Estimates, from a fitted model

# ML-estimated elastic constant C44 [GPa]; ML-estimated Debye temperature [kelvins]
Cd₂Si is 33.2 273
F2 is 1.66 157
MgClF is 24.0 425
LiFeF4 is 36.5 461